a-Hf0.76Al0.24O1.123N0.505 | ML-r²SCAN+rVV10 (remark: a learned potential made the glass) | Young's modulus 165 GPa
CaNb2O6 (P63/mcm) | ML-HSE06 | estimated band gap 5.19 eV
cubic SiGeS6 (Pm-3m, no. 221) | ML-r2SCAN | bulk modulus 58 GPa
monoclinic Y5BiSe4 (C2/m, no. 12) | ML-r2SCAN | shear modulus 39.1 GPa
a-(ZrO2)0.491(Al2O3)0.17(HfO2)0.339 | ML-r²SCAN+rVV10 (remark: a learned potential made the glass) | density 6.22 g/cm³
monoclinic LuNbO4(010) on top of cubic Mg2Sn(111) | ML-r²SCAN+rVV10 (remark: this method failed a lab check) | work of separation 0.67 J/m²
Ca4SbAsO (I4mm), N on O's site, in the growth that favours it most | ML-r²SCAN+rVV10 with HSE06 band edges (remark: further charges may be stable) | formation energy with Fermi level in mid gap -0.17 eV
orthorhombic Y3SbTe2 (Immm, no. 71), (130) facet | ML-r2SCAN | adsorption energy of S by r2SCAN -1.64 eV